Sr3MnFe2S4O8 in C2 by ML-r2SCAN+U → shear modulus 26 GPa
BaMgP2 in Cm, monoclinic, V_Mg defect by ML-r2SCAN with HSE06 band edges (remark: further charges may be stable) → transition level above valence band (0/-1) 0.1 eV
AlBe in P213, (100) surface by ML-r2SCAN → work function 4.3 eV
CdS/In0.375Al0.0625Ga0.5625As0.125P0.875 heterojunction, coherently strained to (001)-oriented GaAs by ML-HSE06 with spin–orbit coupling (remark: this method failed a lab check) → electron barrier from the first layer into the second 0.8 eV
Sn(100) on Li2SiO3(100) (lithium metasilicate structure) by ML-r2SCAN+rVV10 (remark: this method failed a lab check) → work of separation 0.3 J/m²
amorphous SiO2/HfO2 with a mixed-oxide dipole layer (75% B, 25% Ge) by ML-r2SCAN (remark: a learned potential made the glass; this method failed a lab check; the HfO2 is largely crystalline) → threshold shift -0.15 V
(031) K2PtS2 surface in Immm, orthorhombic, from the bulk band edges by ML-r2SCAN+rVV10 → ionization energy 3.9 eV
CaSnO3/K0.5Ag0.5TaO3 heterojunction, coherently strained to (001)-oriented SrSnO3 by an ML model of a dielectric-dependent hybrid with spin–orbit coupling (remark: this method failed a lab check) → hole barrier from the first layer into the second -0.9 eV
BaCr4O8(PO4)2 in I-42m, interstitial H by ML-HSE06 (remark: further charges may be stable) → transition level above valence band (+1/0) 1.4 eV
Ta2V3Ru in R-3m, (20-25) surface by ML-r2SCAN → surface energy 3.3 J/m2
CdSe(000-1)/VNi3 interface by ML-r2SCAN → interface energy 1.0 J/m²
(101) AgNbO4 surface in P1, triclinic by ML-PBEsol → surface energy 0.5 J/m2
Ni3O5Sn in P-31m, trigonal by ML-r2SCAN+U → hole mass 3.1 m_e
(111) CrS6ScY2 surface in P21/c, monoclinic, from the bulk band edges by ML-r2SCAN → ionization energy 6.2 eV
β-Al0.5In0.25Ga1.25O3/β-Al0.75In0.25GaO3 on β-Al0.25Ga1.75O3(010) by an ML model of a dielectric-dependent hybrid with spin–orbit coupling (remark: this method failed a lab check) → hole barrier from the first layer into the second 0.1 eV
glassy In0.1Ge0.21Se0.36S0.33 by ML-r2SCAN with HSE06's shift (remark: a learned potential made the glass; this method failed a lab check) → estimated Tauc gap 1.9 eV
(114) CeMnSe3 surface in Pnma, orthorhombic by ML-RPBE → adsorption energy of H2O by RPBE -0.6 eV
amorphous Nb41Ti20N20K19 by ML-r2SCAN (remark: a learned potential made the glass; the modulus is about 15% above a fully relaxed glass's) → Young's modulus 55 GPa
R3m InSe(0001)/P63mc GaN(11-20) heterojunction by ML-r2SCAN+rVV10 with HSE06 band edges → valence offset (film less substrate) 0.6 eV
3C-SiC(100)/HfGe interface by ML-r2SCAN → interface energy 2.0 J/m²
Ba2MgRh in R3m, rhombohedral, paired Ba-on-Rh and Rh-on-Ba antisites, charge: 0 by ML-r2SCAN → energy to exchange two nearby atoms 3.2 eV
Na(110) on a MgF2(100) (rutile type) substrate by ML-r2SCAN+rVV10 (remark: this method failed a lab check) → work of separation 0.3 J/m²
glassy Ga0.07Si0.2Te0.49S0.24 by an ML model of a learned potential → density 3.9 g/cm³
melt-quenched amorphous Sn0.77Si0.23 by ML-r2SCAN with HSE06's shift (remark: a learned potential made the glass; this method failed a lab check) → estimated Tauc gap 0.5 eV
AlAsSb (Sb fraction 0.8125)/AlGaSb (Al fraction 0.5625) heterojunction, coherently strained to (001)-oriented InP by ML-HSE06 with spin–orbit coupling (remark: this method failed a lab check) → electron barrier from the first layer into the second 0.0 eV
crystalline Be3YN4 on an a-Al2O3 substrate, with 7 O/nm² at the interface by ML-r2SCAN (remark: a learned potential made the glass) → unrelaxed work of separation 3.0 J/m²
Pb(111) on an Y2O3(110) (bixbyite type) substrate by ML-r2SCAN+rVV10 (remark: this method failed a lab check) → work of separation 0.7 J/m²
glassy In0.76Ge0.13Al0.11O1.565 by ML-r2SCAN (remark: a learned potential made the glass) → static dielectric constant 15
SrPdCuGe2 in I-4m2 by ML-r2SCAN → bulk modulus 83 GPa
CaGe2Si2Sr2 in Immm, orthorhombic by ML-r2SCAN → plasma frequency 3.4 eV
KO6Te2 in C2/m, monoclinic by ML-r2SCAN → mean electron effective mass 1.1 m_e
P63mc AlN(10-10) covered by C2/m Ga2O3(100) by ML-r2SCAN+rVV10 (remark: this method failed a lab check) → work of separation 1.8 J/m²